Estimates, from a fitted model

Columns: ML-estimated band gap [eV]; ML-estimated coefficient of thermal conductivity [W/(m K)]; ML-estimated static dielectric constant; ML-estimated formation enthalpy [eV/atom]
Mg2PBr 2.90 3.0 12.8 -1.24
Ne0.95Au0.05 14.46 3.2 2.59 -1.29
sodium tin nitride (NaSn2N3) 1.82 14 13.1 -0.16
PrIn3Sn3Te3P4 0.66 1.1 26.4 -0.51
silver cadmium indium sulfide (Ag3Cd2In3S8) 1.91 1.1 9.4 -0.58
Cs3Bi1.77Sb0.23Br9 2.55 0.23 12.0 -1.35
BaLaCuS3 2.38 1.1 14.2 -1.97
indium chromium sulfide (In2CrS6) 1.42 2.5 16.1 -0.66